Surrogate-model predictions

1. wurtzite GaN (P63mc), In_Ga-Nb_Ga complex: ML-predicted HSE06 (remark: shallow levels aren't counted) thermodynamic charge transition level (+2/+1) from the valence band 2.09 eV